Estimates, from a fitted model

# ML-estimated phonon thermal conductivity [W m⁻¹ K⁻¹]; ML-estimated enthalpy of formation from the elements [eV atom⁻¹]; ML-estimated Young's modulus [GPa]
PbS0.35Se0.65 | 1.4 -0.50 69
Cu0.15Ag0.85InTe2 (copper silver indium telluride) | 1.2 -0.30 40.3